Surrogate-model predictions for materials that may not exist (not first-principles results).

- amorphous SiO₂/HfO₂ gate stack with 75% V–25% Eu oxide dipole layer: ML-r²SCAN (remark: a learned potential made the glass; this method failed a lab check; the HfO2 is largely crystalline) threshold voltage shift -0.255 V
- amorphous SiO₂/HfO₂ gate stack with 75% Mo–25% Ce oxide dipole layer: ML-r²SCAN (remark: a learned potential made the glass; this method failed a lab check; the HfO2 is largely crystalline) threshold voltage shift -0.395 V